Estimated by a model fitted to DFT

Pt(111) on Mg-ended MgB2(0001) (aluminium diboride structure) by surrogate r²SCAN+rVV10 (remark: this method has passed no lab check, and failed one on pairs that react) → work of separation 4.27 J/m²
chromium aluminum carbide (0001) (P63/mmc)/lithium fluoride (100) (Fm-3m) by surrogate r²SCAN+rVV10 (remark: this method failed a lab check: work of separation) → work of separation 0.37 J/m²
barium magnesium tungstate (110) (Fm-3m)/boron phosphide (110) (F-43m) by surrogate r²SCAN+rVV10 → work of separation 1.32 J/m²
R-3m Sr2NBr(0001) on R3m Sb2TeSe2(0001) by surrogate r²SCAN+rVV10 → work of separation 0.21 J/m²
thorium monotelluride (110) (Pm-3m)/diyttrium carbide (10-14) (R-3m) by surrogate r²SCAN+rVV10 → work of separation 1.64 J/m²
Fm-3m Rh(100) on Fd-3m MgIn2S4(100) by surrogate r²SCAN+rVV10 (remark: this method failed a lab check: work of separation) → work of separation 2.44 J/m²
Pm-3m LaZn(100) on Pnma ZrPtGe(100) by surrogate r²SCAN+rVV10 → work of separation 3.15 J/m²
Sr2Nb5O9(001) (P4/mmm)/protactinium(110) (I4/mmm) by surrogate r²SCAN+rVV10 → work of separation 2.62 J/m²
magnesium titanate (10−14) with a calcium(111) overlayer by surrogate r²SCAN+rVV10 (remark: this method failed a lab check: a work of adhesion's change between two substrates) → work of separation 1.32 J/m²
silver gallium telluride (101) (I-42d)/molybdenum ditelluride (0001) (P63/mmc) by surrogate r²SCAN+rVV10 → work of separation 0.22 J/m²
Pa-3 CuS2(100) on C2/m SrBi2O4(100) by surrogate r²SCAN+rVV10 (remark: this method failed a lab check: work of separation) → work of separation 0.34 J/m²
BiGaO3(100) (Pcca)/HZO(001) (P21) [ferroelectric hafnia (100)] by surrogate r²SCAN+rVV10 → work of separation 1.85 J/m²
Ir3Si(101) (I4/mcm)/magnesium chloride (0001) (P-3m1) by surrogate r²SCAN+rVV10 (remark: this method failed a lab check: work of separation) → work of separation 0.28 J/m²
tungsten diselenide (0001) (P63/mmc)/MgPdF6(0001) (R-3) by surrogate r²SCAN+rVV10 → work of separation 0.46 J/m²
niobium-tin(111) (Pm-3n)/thorium(IV) nitride (0001) (R-3m) by surrogate r²SCAN+rVV10 (remark: this method failed a lab check: work of separation) → work of separation 2.35 J/m²
Pm-3m ZrRu(100) on P4/mbm Nb3B2(100) by surrogate r²SCAN+rVV10 → work of separation 6 J/m²